Task: estimate the ML-r2SCAN+U result for cubic Rb$_2$CeTeO$_6$ (space group Fm$\bar{3}$m, #225) (remark: without LO-TO splitting).
Answer: highest zone-center phonon frequency 755 cm-1